Calculated results with some random noise added

crystal; symmetry; case; theory; result
wurtzite GaN; P63mc; Ge on Ga's site next to Mn on Ga's site; approximate HSE; transition level above valence band (+1/0) 0.87 eV
monoclinic HfO2; P21/c; Al on Hf's site next to interstitial Cu; approximate HSE; transition level above valence band (+3/+2) 0.8 eV
m-ZrO₂; -; Ge–Y complex (Ge_Zr–Y_Zr); approximate HSE; transition level above valence band (-1/-3) 3.7 eV